In place of calculations or measurements, all entries below give a machine-learned model's estimate of what the named method would yield. Some random noise has been added.

For the boron interstitial at the boundary between Si (001) and a film of Cu (remark: an idealized interface), we find the surrogate DFT-r2SCAN interface segregation energy (referenced to the dopant inside the semiconductor, negative if the best interface site attracts it) to be about -3.0 eV.
According to surrogate DFT-r2SCAN, the interface segregation energy (referenced to the dopant inside the semiconductor, negative if the best interface site attracts it) for one ruthenium atom in an interstitial position at the interface of WNi4 (relaxed from COD 1523560) on Si (001) (remark: an idealized interface) equals -2.00 eV.
Using surrogate DFT-r2SCAN, we find that the segregation energy per dopant atom for Dy2O3 on SiGe (001) with an interstitial nickel atom at the interface (remark: an idealized interface; a learned potential made the glass) is about -0.53 eV.
The surrogate DFT-r2SCAN result for the segregation energy per dopant atom of the S_i defect sitting between the Ga2O3 film and the Ge (001) surface (remark: an idealized interface; a learned potential made the glass) is -2.4 eV.
The surrogate DFT-r2SCAN data give the bulk-to-interface segregation energy for substitutional antimony at the plane of contact between Ga0.7La0.3O1.5 and Si (001) (remark: an idealized interface; a learned potential made the glass) as about -0.2 eV.
With surrogate DFT-r2SCAN, the dopant segregation energy for one scandium atom in an interstitial position at the NiGe/Ge (001) interface (remark: an idealized interface) is -2.2 eV.
